Estimates, from a fitted model

For each compound: ML-estimated index n; ML-estimated volume per atom [Å³/atom]; ML-estimated Young's modulus [GPa]; ML-estimated formation energy [eV/atom]; ML-estimated Debye characteristic temperature [K]
Ba₂FeO₃F, 1.97, 16.1, 99, -2.87, 325
Ag₂Co₂W₃O₁₂, 2.30, 12.0, 101, -1.73, 298
La₂CoBO₆ (R3̄, no. 148), 2.17, 11.5, 157, -2.98, 433
MgBrF, 1.66, 18.7, 59, -2.82, 312
Dy₄Co₃O₉, 2.12, 12.2, 169, -2.86, 373
La₂Pt₂O₇, 2.48, 13.2, 179, -2.19, 385
PtC₂O₆, 2.02, 12.1, 63, -1.07, 311
CuCr0.98Mg0.02O2, 2.48, 10.9, 151, -1.75, 459